{"formula": "cubic SiC2N4(111)/trigonal PtS2(0001) heterojunction", "xc": "ML-r²SCAN+rVV10 with HSE06 band edges", "VBM of SiC2N4 relative to PtS2 [eV]": -0.78}
{"formula": "Pnma Ni2Si(001) on I-42m Zr3GeO8(103)", "xc": "ML-r²SCAN+rVV10 with HSE06 band edges", "remark": "this method failed a lab check", "electron barrier height [eV]": 1.84}
{"formula": "Y3Au7", "sg": "Cm", "xc": "ML-r²SCAN", "Drude plasma energy ħΩ_p [eV]": 3.68}
{"formula": "V3Cr3Pd2C2", "sg": "P-4m2", "case": "Cr and Pd on each other's sites, charge: 0", "xc": "ML-r²SCAN", "formation energy of a pair of neighbouring anti-site defects [eV]": 1.07}